# Predictions of a model fitted to DFT for real and hypothetical materials (not simulated directly)

Compound; Symmetry; Method; Remark; Result
Fm-3m Xe(110) on Pm-3m TbZn(100); -; ML-r²SCAN+rVV10; this method failed a lab check; work of separation per unit area 0.28 J/m2
interface of Sn0.125Ge0.875 with AlP0.625As0.375, strained to GaP (001); -; ML-HSE06 with spin–orbit coupling; this method failed a lab check; ΔEc (AlAs0.375P0.625 relative to Ge0.875Sn0.125) -0.11 eV
C16H15N3; No. 84; ML-r²SCAN+rVV10; -; E_form 0.02 eV/atom
Al0.5Sn0.5O1.5N0.17 in contact with gallium nitride; -; ML-r²SCAN with hybrid band edges; "a learned potential made the glass; this method failed a lab check"; conduction band offset (Al0.5Sn0.5O1.5N0.17 minus GaN) -0.11 eV